# Output of a DFT surrogate for materials that may not exist

Within ML-r²SCAN, ThWB4 (P4/mmm) is found to have an unscreened plasma frequency of 3.82 eV. Within ML-r2SCAN+rVV10 with HSE06 band edges, As on Se's site in W7MoSe16 (P-6m2) (in the growth that favours it most) (remark: further charges may be stable) is found to have a formation energy with the Fermi level at midgap of 0.29 eV. Within ML-r2SCAN+rVV10, In$_{22}$S$_{15}$Sb$_{5}$Te$_{58}$ glass (remark: a learned potential made the glass) is found to have a Young's modulus of 24.0 GPa. Ba(BF$_{4}$)$_{2}$ (C2/m) was studied in ML-r²SCAN, where its electron effective mass equals 0.68 mₑ. the Co-Au compound CoAu (Pnma) was studied in ML-GGA-PBEsol, where its bulk resistivity at room temperature equals 7.7 μΩ-cm. Ga$_{0.33}$Si$_{0.3}$Sn$_{0.26}$Ge$_{0.11}$O$_{1.835}$ glass was studied in ML-r²SCAN (remark: a learned potential made the glass), where its DC dielectric constant equals 8.8. Within ML-r²SCAN, the (111) surface of BaSrF4 (Fm-3m) is found to have an E$_{vac}$ − E$_{VBM}$ of 7.81 eV. Mg$_{0.62}$Al$_{0.32}$Sc$_{0.06}$O$_{1.19}$ glass was studied in an ML model of a learned potential, where its density (d) equals 2.99 g/cm3. CaMg$_{2}$AsSb (P3m1) was studied in ML-r²SCAN (remark: without LO-TO splitting), where its highest-frequency Γ mode without LO–TO splitting equals 269 cm⁻¹. CsN$_{3}$Te$_{4}$ (Pca2$_{1}$) was studied in ML-r²SCAN, where its electron effective mass equals 0.72 mₑ. Within ML-HSE, a Te-on-Ba antisite defect (Te$_{\mathrm{Ba}}$) in BaCa$_{5}$Te$_{6}$ (barium calcium telluride) (C2/m) (remark: further charges may be stable) is found to have a donor level (+1/0) above E$_{v}$ of 0.42 eV. Within ML-r2SCAN+rVV10, K(110) on B-ended ReB2(0001) (rhenium diboride structure) (remark: this method failed a lab check) is found to have a work of separation of 1.23 J/m2. Co$_{15}$Ni$_{8}$B$_{6}$ (cobalt nickel boride) (Fm-3m) was studied in ML-r²SCAN, where its bulk modulus B equals 233 GPa. Within ML-r²SCAN, amorphous SiO2/HfO2 with an oxide layer of 50% Gd and 50% Sm, at 3.6×10¹⁴ cations/cm² (remark: a learned potential made the glass; this method failed a lab check; the HfO2 is largely crystalline) is found to have a threshold voltage shift ΔV$_{th}$ of -0.475 V. A (001)-oriented surface of Ag$_{7}$Hg(AsO$_{4}$)(SO$_{4}$)Te$_{2}$ (P2$_{1}$) was studied in ML-r²SCAN, where its E$_{vac}$ − E$_{VBM}$ equals 5.82 eV. Zr$_{0.73}$Te$_{0.14}$Ti$_{0.11}$P$_{0.02}$O$_{2.01}$ glass was studied in ML-r2SCAN+rVV10 (remark: a learned potential made the glass), where its Young's modulus equals 114 GPa. Within an ML model of the study of adsorption in HSE06+D4 (starting from r2SCAN's structures), a (0001)-oriented surface of Pd$_{2}$MgC (palladium magnesium carbide) (P6$_{3}$/mmc) is found to have a H adsorption energy (HSE06+D4) of -0.61 eV. A (001)-oriented surface of Ca-Pt-Hf compound Ca$_{2}$Pt$_{2}$Hf (Immm) was studied in ML-RPBE, where its RPBE-calculated adsorption energy E$_{ads}$ for OH equals -1.81 eV. A neutral Sb vacancy (V$_{\mathrm{Sb}}$) in PdSb$_{2}$O$_{6}$ (Pmna) (under antimony-rich conditions) was studied in ML-r²SCAN, where its formation energy E$_{f}$ equals 7.29 eV. Sr$_{2}$LaSbN$_{4}$ (Pmn2$_{1}$) was studied in ML-HSE, where its electronic part of the relative permittivity (ε$_{el}$) equals 5.18. Ti$_{2}$B$_{2}$O$_{7}$ (Cmc2$_{1}$) was studied in ML-r²SCAN, where its formation energy equals -2.88 eV atom⁻¹. OsPbOF$_{9}$ (P3$_{2}$21) was studied in ML-r2SCAN+rVV10, where its predicted E$_{gap}$ equals 1.35 eV. A (01-15)-oriented surface of ZnHf$_{2}$N$_{2}$Se$_{2}$ (R-3m) was studied in ML-r2SCAN+rVV10, where its E$_{vac}$ − E$_{VBM}$ equals 5.43 eV. Within ML-RPBE, a (-111)-oriented surface of MnFe$_{7}$Si$_{8}$ (manganese iron silicide) (P-1) is found to have a DFT-RPBE adsorption energy E$_{ads}$ of O of -0.70 eV.